Machine-learning estimates, not calculations

formula & theory & remark & result \\
\hline
P4$_{2}$/mnm MgH$_{2}$(100) on an I4/m CsAgO(110) substrate & ML-estimated r²SCAN+rVV10 & - & ideal work of separation (W$_{sep}$) 0.28 J/m^2 \\
I4/mcm TlInTe$_{2}$(110) on an I4/mmm Na$_{2}$HgO$_{2}$(110) substrate & ML-estimated r²SCAN+rVV10 & - & ideal work of separation (W$_{sep}$) 0.38 J/m^2 \\
P2$_{1}$3 CoSi(100) on a Fm$\bar{3}$m GeTe(110) substrate & ML-estimated r²SCAN+rVV10 & this method failed a lab check: work of separation & ideal work of separation (W$_{sep}$) 1.58 J/m^2 \\
Na(110)/corundum-structured Al$_{2}$O$_{3}$(01$\bar{1}$2) & ML-estimated r²SCAN+rVV10 & this method failed a lab check: a work of adhesion's change between two substrates & separation work 0.66 J/m^2 \\
Hf(0001)/OsO$_{2}$(110) & ML-estimated r²SCAN+rVV10 & this method has passed no lab check, and failed one on pairs that react & separation work 5.16 J/m^2 \\
Pmmn TaNi$_{3}$(010) on a Pm$\bar{3}$n Nb$_{3}$Sn(110) substrate & ML-estimated r²SCAN+rVV10 & - & ideal work of separation (W$_{sep}$) 5.28 J/m^2 \\
Fm$\bar{3}$m Ag(100) on a Fd$\bar{3}$m ZrMo$_{2}$(111) substrate & ML-estimated r²SCAN+rVV10 & - & ideal work of separation (W$_{sep}$) 3.01 J/m^2 \\
Pm-3m CoGa(110) on P-3m1 Ag2F(01-11) & ML-estimated r²SCAN+rVV10 & - & ideal work of separation (W$_{sep}$) 1.9 J/m^2 \\
TiN(001)/SrO(001) & ML-estimated r²SCAN+rVV10 & this method failed a lab check: a work of adhesion's change between two substrates & separation work 0.81 J/m^2 \\
Mg(0001)/OsO$_{2}$(110) & ML-estimated r²SCAN+rVV10 & this method has passed no lab check, and failed one on pairs that react & separation work 2.77 J/m^2 \\
P6$_{3}$/m Nb$_{3}$S$_{4}$(10$\bar{1}$0) on a Pm$\bar{3}$m LiTl(100) substrate & ML-estimated r²SCAN+rVV10 & - & ideal work of separation (W$_{sep}$) 1.43 J/m^2 \\
Fm$\bar{3}$m Rh(111) on a R$\bar{3}$c AlF$_{3}$(0001) substrate & ML-estimated r²SCAN+rVV10 & this method failed a lab check: work of separation & ideal work of separation (W$_{sep}$) 0.41 J/m^2 \\
C2/c Y$_{2}$GeO$_{5}$(10$\bar{1}$) on a R$\bar{3}$m BaNiF$_{6}$(11$\bar{2}$0) substrate & ML-estimated r²SCAN+rVV10 & - & ideal work of separation (W$_{sep}$) 0.92 J/m^2 \\
P6$_{3}$/mmc Pt$_{2}$Si$_{3}$(10$\bar{1}$0) on a Cmme Pb$_{2}$OClF(010) substrate & ML-estimated r²SCAN+rVV10 & this method failed a lab check: work of separation & ideal work of separation (W$_{sep}$) 0.43 J/m^2 \\
Pm$\bar{3}$m FeNi$_{3}$(110) on a R$\bar{3}$m B(10$\bar{1}$1) substrate & ML-estimated r²SCAN+rVV10 & this method failed a lab check: work of separation & ideal work of separation (W$_{sep}$) 4.04 J/m^2 \\
I4/mcm Ta$_{2}$Si(101) on a P6$_{3}$/mmc Mo$_{2}$GaC(0001) substrate & ML-estimated r²SCAN+rVV10 & - & ideal work of separation (W$_{sep}$) 4.94 J/m^2 \\